Output of a DFT surrogate for known or invented materials (not simulated directly).

crystal & method & remark & result \\
\hline
SrTi₀.₇₅Sn₀.₂₅O₃/BiInO₃ heterostructure on a (001) SrTiO₃ substrate & an ML model of a dielectric-dependent hybrid with spin–orbit coupling & this method failed a lab check & valence band offset ΔE_v (positive if lower in BiInO₃) -0.92 eV \\
BaTiO3/SrZr0.5Sn0.5O3 on SrHfO3(001) & an ML model of a dielectric-dependent hybrid with spin–orbit coupling & this method failed a lab check & valence band offset ΔE_v (positive if lower in SrZr₀.₅Sn₀.₅O₃) 1.06 eV \\
β-Ga₁.₅Al₀.₅O₃/β-Al₁.₂₅In₀.₅Ga₀.₂₅O₃ heterostructure on a (010) β-Al₀.₇₅Ga₁.₂₅O₃ substrate & an ML model of a dielectric-dependent hybrid with spin–orbit coupling & this method failed a lab check & valence band offset ΔE_v (positive if lower in β-Al₁.₂₅In₀.₅Ga₀.₂₅O₃) 0.17 eV \\
PbTiO₃/KNbO₃ heterostructure on a (001) CaZrO₃ substrate & an ML model of a dielectric-dependent hybrid with spin–orbit coupling & this method failed a lab check & valence band offset ΔE_v (positive if lower in KNbO₃) 0.95 eV \\
β-Ga₁.₇₅In₀.₂₅O₃/β-AlGa₀.₇₅In₀.₂₅O₃ heterostructure on a (2̄01) β-Al₁.₂₅In₀.₂₅Ga₀.₅O₃ substrate & an ML model of a dielectric-dependent hybrid with spin–orbit coupling & this method failed a lab check & valence band offset ΔE_v (positive if lower in β-AlIn₀.₂₅Ga₀.₇₅O₃) 0.21 eV \\
SrZrO₃/Ba₀.₅Ca₀.₅Hf₀.₂₅Sn₀.₇₅O₃ heterostructure on a (001) LaScO₃ substrate & an ML model of a dielectric-dependent hybrid with spin–orbit coupling & this method failed a lab check & valence band offset ΔE_v (positive if lower in Ba₀.₅Ca₀.₅Hf₀.₂₅Sn₀.₇₅O₃) 0.15 eV \\
BaTiO3/Sr0.5Ca0.5SnO3 on LaScO3(001) & an ML model of a dielectric-dependent hybrid with spin–orbit coupling & this method failed a lab check & valence band offset ΔE_v (positive if lower in Sr₀.₅Ca₀.₅SnO₃) 1.03 eV \\
AgNb₀.₇₅Ta₀.₂₅O₃/SrSnO₃ heterostructure on a (001) KNbO₃ substrate & an ML model of a dielectric-dependent hybrid with spin–orbit coupling & this method failed a lab check & valence band offset ΔE_v (positive if lower in SrSnO₃) 1.35 eV \\
KTaO3/YSc0.5Lu0.5O3 on LSAT(001) & an ML model of a dielectric-dependent hybrid with spin–orbit coupling & this method failed a lab check & valence band offset ΔE_v (positive if lower in YSc₀.₅Lu₀.₅O₃) -0.52 eV \\
BaGe₀.₅Ti₀.₅O₃/Sr₀.₅Ba₀.₅TiO₃ heterostructure on a (001) Ba₀.₅Pb₀.₅Sn₀.₅Ti₀.₅O₃ substrate & an ML model of a dielectric-dependent hybrid with spin–orbit coupling & this method failed a lab check & valence band offset ΔE_v (positive if lower in Ba₀.₅Sr₀.₅TiO₃) -0.15 eV \\
NaSb₀.₅Ta₀.₅O₃/Bi₀.₅La₀.₅InO₃ heterostructure on a (001) K₀.₅Ag₀.₅TaO₃ substrate & an ML model of a dielectric-dependent hybrid with spin–orbit coupling & this method failed a lab check & valence band offset ΔE_v (positive if lower in La₀.₅Bi₀.₅InO₃) -1.21 eV \\
K0.5Ag0.5NbO3/CaHfO3 on BaSnO3(001) & an ML model of a dielectric-dependent hybrid with spin–orbit coupling & this method failed a lab check & valence band offset ΔE_v (positive if lower in CaHfO₃) 0.79 eV \\
BaTiO₃/PbZrO₃ heterostructure on a (001) PbSnO₃ substrate & an ML model of a dielectric-dependent hybrid with spin–orbit coupling & this method failed a lab check & valence band offset ΔE_v (positive if lower in PbZrO₃) -0.52 eV \\
β-Al₁.₂₅In₀.₂₅Sc₀.₅O₃/β-Ga₂O₃ heterostructure on a (001) β-Al₀.₅Ga₁.₅O₃ substrate & an ML model of a dielectric-dependent hybrid with spin–orbit coupling & this method failed a lab check & valence band offset ΔE_v (positive if lower in β-Ga₂O₃) -0.21 eV \\
PbGeO3/LaAl0.5Sc0.5O3 on SrTiO3(001) & an ML model of a dielectric-dependent hybrid with spin–orbit coupling & this method failed a lab check & valence band offset ΔE_v (positive if lower in LaAl₀.₅Sc₀.₅O₃) 0.81 eV \\
KNbO₃/PbSnO₃ heterostructure on a (001) Ba₀.₅Sr₀.₅TiO₃ substrate & an ML model of a dielectric-dependent hybrid with spin–orbit coupling & this method failed a lab check & valence band offset ΔE_v (positive if lower in PbSnO₃) -0.47 eV \\
LaLuO3/K0.5Ag0.5NbO3 on PbZrO3(001) & an ML model of a dielectric-dependent hybrid with spin–orbit coupling & this method failed a lab check & valence band offset ΔE_v (positive if lower in K₀.₅Ag₀.₅NbO₃) -0.15 eV \\
β-Ga₁.₅Al₀.₅O₃/β-Al₁.₂₅In₀.₂₅Ga₀.₅O₃ heterostructure on a (2̄01) β-Al₀.₅In₀.₅GaO₃ substrate & an ML model of a dielectric-dependent hybrid with spin–orbit coupling & this method failed a lab check & valence band offset ΔE_v (positive if lower in β-Al₁.₂₅In₀.₂₅Ga₀.₅O₃) 0.18 eV \\
Ba0.5Sr0.5Zr0.25Ti0.75O3/BaZr0.25Ti0.75O3 on SrTiO3(001) & an ML model of a dielectric-dependent hybrid with spin–orbit coupling & this method failed a lab check & valence band offset ΔE_v (positive if lower in BaZr₀.₂₅Ti₀.₇₅O₃) 0.04 eV \\
K0.5Ag0.5NbO3/KTa0.25Sb0.75O3 on KNb0.5Sb0.5O3(001) & an ML model of a dielectric-dependent hybrid with spin–orbit coupling & this method failed a lab check & valence band offset ΔE_v (positive if lower in KTa₀.₂₅Sb₀.₇₅O₃) 0.80 eV \\
Ca₀.₅Sr₀.₅TiO₃/SrTiO₃ heterostructure on a (001) SrTiO₃ substrate & an ML model of a dielectric-dependent hybrid with spin–orbit coupling & this method failed a lab check & valence band offset ΔE_v (positive if lower in SrTiO₃) -0.10 eV \\
BaTi₀.₂₅Hf₀.₇₅O₃/PbSn₀.₂₅Hf₀.₇₅O₃ heterostructure on a (001) BaSnO₃ substrate & an ML model of a dielectric-dependent hybrid with spin–orbit coupling & this method failed a lab check & valence band offset ΔE_v (positive if lower in PbHf₀.₇₅Sn₀.₂₅O₃) -0.79 eV \\
KNbO₃/SrSn₀.₇₅Hf₀.₂₅O₃ heterostructure on a (001) BaTiO₃ substrate & an ML model of a dielectric-dependent hybrid with spin–orbit coupling & this method failed a lab check & valence band offset ΔE_v (positive if lower in SrHf₀.₂₅Sn₀.₇₅O₃) 0.68 eV \\
β-Al0.75Ga1.25O3/β-Al0.5In0.25Ga1.25O3 on β-Al1.5Ga0.5O3(001) & an ML model of a dielectric-dependent hybrid with spin–orbit coupling & this method failed a lab check & valence band offset ΔE_v (positive if lower in β-Al₀.₅In₀.₂₅Ga₁.₂₅O₃) -0.20 eV \\